Surrogate-model predictions

F-43m BN(110) covered by R3m NiS(11-20) | ML-r2SCAN+rVV10 (remark: this method failed a lab check: work of separation) | work per unit area to separate the interface into two free surfaces: 0.39 J/m^2